Rough figures, taken from calculations and perturbed at random

Formula, Symmetry, Case, Functional, Result
HfZrO4, Pc, "Ti on Hf's site next to interstitial H, an ordered alloy", approximate HSE06, "energy lowering upon pairing, Ti_Hf(0) + H_i(+1) → Ti_Hf–H_i(+1) 0.21 eV"
diamond cubic Si, Fd-3m, single Zn atom replacing Si adjacent to the C_Si substitutional defect, approximate HSE06, reaction energy gain for C_Si(0) + Zn_Si(-2) → C_Si–Zn_Si(-2) 0.68 eV